Machine-learned estimates follow: all values approximate what the named method would give, and none is a calculation or measurement. Some random noise has been added.

The entry for one S atom in an interstitial position next to a single B atom replacing Si in hafnon, HfSiO4 records the ML-estimated HSE06 pair binding energy (energy of the isolated neutral defects minus that of the neutral pair) as 3.0 eV.
With the ML-estimated r2SCAN functional, the interfacial work of separation for the Ta(110)/HfC(001) (rock salt structure) stack with O at a coverage of 0.86 ML between the layers (remark: not checked against measurements) works out to 0.92 J/m2.
ML-estimated HSE06 | a complex of a single O atom replacing Si and the vanadium-on-Ge substitution at nearest-neighbour separation in SiGe, ordered as zinc blende (the real alloy is random) (remark: all defects neutral) | defect-defect binding energy | about 2.62 eV
What does ML-estimated HSE06 give for the defect-defect binding energy of W substituting for In adjacent to Sn at a site normally held by Ga in In0.5Ga0.5As, with In and Ga in alternate (001) planes (the real alloy is mostly random) (remark: all defects neutral)? 0.35 eV.
Here the energy of segregation (dopant at the optimal interface site minus dopant in the semiconductor) for the Hf_i defect at the boundary between SiGe(110) and a film of Ru (remark: an idealized interface) is given by ML-estimated r2SCAN as -4.4 eV.
Next is Rh(001) on fluorite-type ThO2(111) with C impurities at 3.7e14 cm⁻² where the two meet (remark: this method failed a lab check: a work of adhesion's change between two substrates), where ML-estimated r2SCAN+rVV10 puts the relaxed work of separation at 1.3 J/m².
The defect-pair binding energy that ML-estimated HSE06 assigns to the Ru_Ge substitutional defect adjacent to an extra vanadium atom between lattice sites in germanium (remark: all defects neutral) is about 2.3 eV.
[ML-estimated HSE06] The pair binding strength (energy by which the neutral pair lies below its separate neutral constituents) for Be on the Ge sublattice and Co occupying one Si site side by side in SiGe is about 0.0 eV.
For the nearest-neighbour configuration of substitutional S on the O site and a vacancy left by a missing O atom in wurtzite BeO, the association energy (energy released on pairing, with all species neutral) at the ML-estimated HSE06 level of theory is about 0.7 eV.
The value we adopt for the ML-estimated HSE06 defect binding energy (pair and separate parts all uncharged, positive means bound) of an extra Cr atom between lattice sites immediately neighbouring a single Re atom replacing Si in SiGe, ordered as zinc blende (the real alloy is random) is 2.4 eV.
With exchange and correlation described by ML-estimated HSE06, the pair binding energy for an adsorbed Cr atom and the Na-on-Mo substitution on neighbouring sites in monolayer MoS2 (remark: all defects neutral) is 6.5 eV.
Within ML-estimated r2SCAN, the bulk-to-interface segregation energy for Mg on the Si sublattice at the plane of contact between ZrC (rock salt) and Si(110) (remark: an idealized interface) comes to -3.1 eV.
Going by ML-estimated HSE06, the pair binding energy (energy of the isolated neutral defects minus that of the neutral pair) for O substituting for F directly beside substitutional Sn on the Ca site in fluorite CaF2 should be 7.0 eV.
